Estimated by a model fitted to DFT

When Re migration by the vacancy mechanism in SnO2 in P42/mnm (rutile, on Sn's site, paired with a vacancy of Sn, charge -4) is calculated with ML-predicted HSE06, the migration barrier is 3.43 eV.
When the -1 state of Fe_Si + V_Si complex in Si in Fd-3m (diamond-cubic) is calculated with ML-r2SCAN, the hopping barrier for long-range diffusion is 1.31 eV.
When a nearest-neighbor pair of a Ta_Hf substitution and a Fe_Hf substitution in polar orthorhombic HfO2 is calculated with surrogate HSE06 (remark: shallow levels aren't counted), the ε(-3/-5) above the valence band maximum is 5.54 eV.
We ran ML-predicted HSE06 on the nearest-neighbour configuration of Ag on the Zr sublattice and P occupying one O site in monoclinic ZrO2 in P21/c and found that its binding energy (positive if they attract) (Ag_Zr(-1) + P_O(+7) → Ag_Zr–P_O(+6)) is 3.4 eV.
When a nearest-neighbor pair of Se at an O site and Li substituting for Hf in Hf0.5Zr0.5O2 in hafnia's polar orthorhombic form, with Hf and Zr in alternate (001) planes is calculated with ML-predicted HSE06, the complex binding energy for total charge -1 is 2.74 eV.
When interstitial Sb diffusion in LaAlO3 in R-3c (rhombohedral, charge -1) is calculated with ML-HSE06, the activation energy for migration is 0.9 eV.
We ran ML-estimated r2SCAN on Ru_int carrying total charge 0 in AlAs (zinc-blende) and found that its migration barrier is 1 eV.
When the nearest-neighbour configuration of a vacancy on the Si sublattice and Be substituting for Si in quartz (SiO2) in P3221 is calculated with ML-predicted HSE06, the binding energy of the neutral pair is 2.36 eV.
When a complex of the Cl_O substitutional defect and Cl at an interstitial site at nearest-neighbour separation in bixbyite In2O3 is calculated with ML-HSE06, the binding energy with the Fermi level at mid-gap is -0.36 eV.
When Sb on Zn's site next to interstitial Be in wurtzite ZnO is calculated with surrogate HSE06, the E_B (neutral) is 0.12 eV.
When the Li_Al-F_i complex in theta-Al2O3 is calculated with ML-HSE06 (remark: shallow levels aren't counted), the transition level above valence band (-2/-3) is 3.05 eV.
We ran surrogate HSE06 on C on the As site next to Na substituting for Ga in CuAu-I ordered InGaAs2 (an ordered alloy) (remark: shallow levels aren't counted) and found that its transition level for 0/-1 relative to the VBM is 0.13 eV.
We ran estimated r2SCAN on C migration by the interstitial mechanism in GeO2 in P42/mnm (rutile, charge -2) and found that its hopping barrier for long-range diffusion is 1.76 eV.
When W on C's site next to interstitial N in 4H-SiC in P63mc is calculated with ML-estimated HSE06, the energy lowering upon pairing, W_C(+1) + N_i(-1) → W_C–N_i(0) is 1.53 eV.
When the Mn_Ga-V_O pair in beta-Ga2O3 in C2/m is calculated with ML-predicted HSE06 (remark: shallow levels aren't counted), the energy of the +3/+2 transition above the valence band top is 0.82 eV.
We ran ML-estimated HSE06 on the W_Ce substitutional defect with the Re-on-Ce substitution as its nearest neighbour in fluorite CeO2 (remark: shallow levels aren't counted) and found that its 0/-1 level below the conduction band minimum is 0.35 eV.